Estimates for ideal, clean interfaces

ML-predicted r2SCAN+rVV10 gives Fm-3m TaN(100) on Pm-3m ScPt3(110) a work of separation of 3.5 J/m². ML-predicted r2SCAN+rVV10 predicts that the cubic BaF2 (111)/tetragonal FeGa3 (111) interface has a work of separation of 0.6 J/m². ML-predicted r2SCAN+rVV10 predicts that Pm-3m PrHg(110) on P213 RuSi(110) (remark: this method failed a lab check: work of separation) has a work of separation of 2.8 J/m². ML-predicted r2SCAN+rVV10 gives the cubic Yb (111)/tetragonal Ti5Se4 (100) interface a work of separation of 1.3 J/m². ML-predicted r2SCAN+rVV10 predicts that the hexagonal Ru (10-10)/hexagonal Pt2B (0001) interface has a work of separation of 4.3 J/m². ML-predicted r2SCAN+rVV10 gives Fm-3m TaN(100) on I-42m Ag2BaGeS4(001) (remark: this method failed a lab check: work of separation) a work of separation of 1 J/m². ML-predicted r2SCAN+rVV10 gives Au(111) on N-ended Ti3AlN(111) (antiperovskite structure) (remark: this method has passed no lab check, and failed one on pairs that react) a work of separation of 2.2 J/m². ML-predicted r2SCAN+rVV10 predicts that the B2 YAg (110)/α-CdP2 (010) interface (remark: this method failed a lab check: work of separation) has a work of separation of 1.7 J/m². ML-predicted r2SCAN+rVV10 gives Ba (110) on a C49-structured TiSi2 (001) substrate (remark: this method has passed no lab check, and failed one on pairs that react) a work of separation of 1.6 J/m². ML-predicted r2SCAN+rVV10 predicts that P4/mbm Nb3B2(100) on R-3m Bi2Te3(0001) (remark: this method failed a lab check: work of separation) has a work of separation of 1.9 J/m². ML-predicted r2SCAN+rVV10 predicts that the cubic CsPbF3 (100)/rhombohedral IrF3 (10-14) interface has a work of separation of 1.3 J/m². ML-predicted r2SCAN+rVV10 gives the cubic Ge (110)/tetragonal CuAlSe2 (101) interface a work of separation of 1 J/m². ML-predicted r2SCAN+rVV10 gives the antiperovskite Ti3AlN (100)/rhombohedral La4Ti3O12 (0001) interface (remark: this method failed a lab check: work of separation) a work of separation of 1.6 J/m². ML-predicted r2SCAN+rVV10 gives the rhombohedral Al2O3 (0001)/cubic SrF2 (111) interface a work of separation of 1.1 J/m². ML-predicted r2SCAN+rVV10 gives the fcc Pd (111)/Cu3Au-type PaIr3 (110) interface a work of separation of 4.2 J/m². ML-predicted r2SCAN+rVV10 gives the bcc Ta (110)/cubic PtAl (110) interface a work of separation of 4.1 J/m². ML-predicted r2SCAN+rVV10 predicts that P4/nmm PaAs2(001) on Pm-3m MgAu(111) has a work of separation of 1.4 J/m². ML-predicted r2SCAN+rVV10 predicts that P4/nmm LaOBr(001) on R-3m CuAlO2(01-12) has a work of separation of 0.3 J/m². ML-predicted r2SCAN+rVV10 predicts that the hexagonal WN (10-10)/rhombohedral NaScO2 (10-11) interface (remark: this method failed a lab check: work of separation) has a work of separation of 0.5 J/m². ML-predicted r2SCAN+rVV10 predicts that the fcc Pt (111)/hexagonal Hf5Ge3 (10-10) interface has a work of separation of 5.5 J/m². ML-predicted r2SCAN+rVV10 predicts that the TiO2 (101) [P42/mnm]/tetragonal MgH2 (101) interface has a work of separation of 2.2 J/m². ML-predicted r2SCAN+rVV10 gives Pnma TiSi(001) on P63/m Si3N4(0001) (remark: this method failed a lab check: work of separation) a work of separation of 2.9 J/m². ML-predicted r2SCAN+rVV10 gives the hexagonal Mg (0001)/trigonal MgBe2N2 (10-11) interface (remark: this method failed a lab check: work of separation) a work of separation of 0.4 J/m². ML-predicted r2SCAN+rVV10 predicts that the cementite-type Cr3C (010)/trigonal La2O3 (0001) interface (remark: this method failed a lab check: work of separation) has a work of separation of 2.5 J/m².